Estimates for ideal, clean interfaces

Task: estimate the ML-estimated r2SCAN+rVV10 result for YPt₂(100)/ZnGeP₂(100) (remark: this method failed a lab check: work of separation).
Answer: separation work 2.84 J m-2

Task: estimate the ML-estimated r2SCAN+rVV10 result for P63/mmc Ti3AlC2(0001) on Im-3m W(100).
Answer: separation work 4.52 J m-2

Task: estimate the ML-estimated r2SCAN+rVV10 result for the interface between CuZn(110) and SrO(110) (remark: this method failed a lab check: a work of adhesion's change between two substrates).
Answer: ideal work of separation (W_sep) 1.32 J m-2

Q: What does ML-estimated r2SCAN+rVV10 give for Ra(110)/LuPO₄(100) (remark: this method failed a lab check: work of separation)?
A: The separation work is 0.58 J m-2.

Q: What does ML-estimated r2SCAN+rVV10 give for B₁₃C₂(011̄2)/BaZnO₂(0001) (remark: this method failed a lab check: work of separation)?
A: The separation work is 2.3 J m-2.

Q: What does ML-estimated r2SCAN+rVV10 give for PaIr₃(110)/LaSeF(101̄2) (remark: this method failed a lab check: work of separation)?
A: The separation work is 2.21 J m-2.

Q: What does ML-estimated r2SCAN+rVV10 give for AlPO₄(0001)/MgCl₂(0001)?
A: The separation work is 0.18 J m-2.

Q: What does ML-estimated r2SCAN+rVV10 give for Fm-3m Rh(100) on Pnma HfSi(110)?
A: The separation work is 5.07 J m-2.